# Values estimated by a neural network for known or invented materials

melt-quenched amorphous Si<sub>0.75</sub>Y<sub>0.17</sub>Zr<sub>0.08</sub>O<sub>1.915</sub> was studied in ML-r2SCAN with HSE06's shift (remark: a learned potential made the glass; this method failed a lab check), where its estimated optical band gap (Tauc) equals 6.1 eV.